Rb3USn2Ag6 (C2/m)
functional: ML-HSE06 hybrid DFT
estimated energy gap: 0.05 eV

Al3NbO6 (C2/m, No. 12)
functional: ML-HSE06 hybrid DFT
estimated energy gap: 1.92 eV

CsRbOs2O8 (C2/m)
functional: ML-HSE06 hybrid DFT
estimated energy gap: 1.43 eV

MgSO3 (R-3)
functional: ML-HSE06 hybrid DFT
estimated energy gap: 6.43 eV

C14H8NiF4N4O4 (P-1, No. 2)
functional: ML-HSE06 hybrid DFT
estimated energy gap: 3.78 eV

Ca2GaSb2 (C2/m, No. 12)
functional: ML-HSE06 hybrid DFT
estimated energy gap: 0.00 eV

Ba3BeGe4P6 (P42/mnm)
functional: ML-HSE06 hybrid DFT
estimated energy gap: 0.95 eV

SrY4ZnSe4S4 (Pnma)
functional: ML-DD-RSH-CAM with spin-orbit coupling
estimated energy gap: 2.67 eV

Cs2MnCl5 (I4mm, No. 107)
functional: ML-HSE06 hybrid DFT
estimated energy gap: 2.04 eV

Ag2CdGeSeS3 (Cm, No. 8)
functional: ML-DD-RSH-CAM with spin-orbit coupling
estimated energy gap: 1.82 eV

Sr2Ta3(PH6)H18 (R3m, No. 160)
functional: ML-GW (G0W0@r2SCAN)
estimated energy gap: 4.79 eV

Li3TlCl4 (Pmn21)
functional: ML-HSE06 hybrid DFT
estimated energy gap: 5.05 eV

BaLa4Pd2O8 (P2/m)
functional: ML-HSE06 hybrid DFT
estimated energy gap: 2.10 eV

Na2MgSnS4 (Pc, No. 7)
functional: ML-DD-r2SCANH with spin-orbit coupling
estimated energy gap: 4.68 eV

BaSc2(SeO3)4 (P-1, No. 2)
functional: ML-HSE06 hybrid DFT
estimated energy gap: 5.69 eV

AuMg4Se7 (Pmn21, No. 31)
functional: ML-HSE06 hybrid DFT
estimated energy gap: 0.07 eV

CoHfS3 (C2/m, No. 12)
functional: ML-GW (G0W0@r2SCAN)
estimated energy gap: 1.01 eV

NiPd6Se4 (Pm, No. 6)
functional: ML-HSE06 hybrid DFT
estimated energy gap: 0.00 eV

Bi3O4Br (P4/mmm, No. 123)
functional: ML-HSE06 hybrid DFT
estimated energy gap: 2.30 eV

Hg2ZrO4 (P4322, No. 95)
functional: ML-HSE06 hybrid DFT
estimated energy gap: 2.74 eV

CsAuTe (Pmma)
functional: ML-G0W0 with spin-orbit coupling
estimated energy gap: 2.23 eV

Sr6ZnFeO8 (Cmmm, No. 65)
functional: ML-HSE06 hybrid DFT
estimated energy gap: 2.65 eV

ZnGeNb2O8 (C2/c, No. 15)
functional: ML-HSE06 hybrid DFT
estimated energy gap: 4.64 eV

Mg14Zn3Cd3Te7S13 (I-42m)
functional: ML-HSE06 hybrid DFT
estimated energy gap: 2.54 eV

TlCu2S2 (I4/mmm, No. 139)
functional: ML-HSE06 hybrid DFT
estimated energy gap: 0.00 eV

SrBe(OH)4 (I41/a, No. 88)
functional: ML-HSE06 hybrid DFT
estimated energy gap: 6.70 eV

Yb5TaCrSi5 (P4/nmm, No. 129)
functional: ML-HSE06 hybrid DFT
estimated energy gap: 0.00 eV

RhInZrS3 (P-1)
functional: ML-HSE06 hybrid DFT
estimated energy gap: 0.58 eV

SrGe7P12 (R-3, No. 148)
functional: ML-HSE06 hybrid DFT
estimated energy gap: 1.58 eV

NaBi3S5 (C2/c, No. 15)
functional: ML-HSE06 hybrid DFT
estimated energy gap: 1.75 eV

Li3CaCuTe3 (P21/m, No. 11)
functional: ML-HSE06 hybrid DFT
estimated energy gap: 2.27 eV

La24Al7ZrO48 (Cm, No. 8)
functional: ML-HSE06 hybrid DFT
estimated energy gap: 0.76 eV